1. BaMg6Si2As2 in R-3m, rhombohedral: ML-HSEsol static εr 18
2. Rb2PaSi3O9 in P63/m, hexagonal: ML-r²SCAN+U and HSE06 static εr 8
3. Ba3Si3WO8 in P-1, triclinic: ML-r²SCAN+U, with HSE06's ε∞ static εr 11
4. Li4BeP2 in R-3m, rhombohedral: ML-r²SCAN static εr 12